These calculated values have been blurred a little, so none is exact

Compound; Case; Theory; Migration energy (in all three dimensions) [eV]
rhombohedral LiTaO3; +4 state of Ge on interstitial sites; approximate r2SCAN; 3